# Predictions of a model fitted to DFT for materials that may not exist (not first-principles results)

According to ML-r2SCAN, melt-quenched amorphous NiSi (atomic ratio Ni:Si = 47:53) (remark: a learned potential made the glass; the modulus is about 15% above a fully relaxed glass's) has a Young's modulus E of 151 GPa.
According to ML-r2SCAN and HSE06, Ca2Cu2LaO8Ta in P4/mmm, #123 has an optical permittivity ε_opt of 4.6.
According to ML-r2SCAN, La2Mg4V3ZnPt4 in I4/mmm has a plasma frequency of 2.3 eV.
According to ML-HSE06, CdZn2Be2Te5 in I-42d has an optical permittivity ε_opt of 7.1.